NiMnSb(100) deposited on SnO2(100) by ML-r2SCAN+rVV10 with HSE06 band edges (remark: this method failed a lab check) -> electron barrier -0.31 eV
P-3m1 Ti2O(01-11) on F-43m CdSe(110) by ML-r2SCAN+rVV10 with HSE06 band edges (remark: this method failed a lab check) -> electron barrier -0.37 eV
Cu(100) deposited on AlGaN2(100) [wurtzite (11-20)] by ML-r2SCAN+rVV10 with HSE06 band edges (remark: this method failed a lab check) -> electron barrier 2.08 eV
Ru(10-11) deposited on InSe(0001) [P63/mmc] by ML-r2SCAN+rVV10 with HSE06 band edges (remark: this method failed a lab check) -> electron barrier 0.40 eV
V(100) deposited on BeSe(110), fit 2 by ML-r2SCAN+rVV10 with HSE06 band edges (remark: this method failed a lab check) -> electron barrier 1.10 eV
Ti2AlN(0001) deposited on TiPtGe(110) by ML-r2SCAN+rVV10 with HSE06 band edges (remark: this method failed a lab check) -> electron barrier 0.89 eV
HoHg(110) deposited on ScPtSb(110) by ML-r2SCAN+rVV10 with HSE06 band edges (remark: this method failed a lab check; 4f levels left out) -> electron barrier 0.77 eV
Ru(0001) deposited on SiC(110) [F-43m] by ML-r2SCAN+rVV10 with HSE06 band edges (remark: this method failed a lab check) -> electron barrier 0.64 eV
TiAl(001) deposited on GeSe(100) by ML-r2SCAN+rVV10 with HSE06 band edges (remark: this method failed a lab check) -> electron barrier 0.19 eV
LaS(100) deposited on SrSnO3(010) by ML-r2SCAN+rVV10 with HSE06 band edges (remark: this method failed a lab check) -> electron barrier -0.43 eV
Ta2Si(112) deposited on GaSb(111)B, fit 2 by ML-r2SCAN+rVV10 with HSE06 band edges (remark: this method failed a lab check) -> electron barrier 0.62 eV
ThSe(100) deposited on tetragonal PbTiO3(210) by ML-r2SCAN+rVV10 with HSE06 band edges (remark: this method failed a lab check) -> electron barrier 0.18 eV